Neural-network predictions for real and hypothetical materials (not simulated directly).

ML-DFT (r2SCAN) run on CrNi9Sb2 in P4/mmm finished: free-carrier plasma frequency = 2.29 eV
ML-DFT (r2SCAN) run on Rh2Pd16Bi6Ga2Hf3 in C2/m, monoclinic finished: modulus of rigidity (G) = 35.2 GPa